# Output of a DFT surrogate for possibly hypothetical materials (not calculations)

ML-r²SCAN run on orthorhombic Ba3SrAl11Te2 (Immm, orthorhombic) finished: plasma frequency = 3.03 eV
ML-r²SCAN run on CaPd5Sn (P4/mmm) finished: plasma energy in r2SCAN = 4.50 eV
ML-r2SCAN, from the Fermi surface run on ScZn3Al2 (Pnnm) finished: mean plasma frequency = 4.58 eV
ML-r²SCAN run on orthorhombic NiZrCuGa (Pmmm, orthorhombic) finished: plasma frequency = 4.34 eV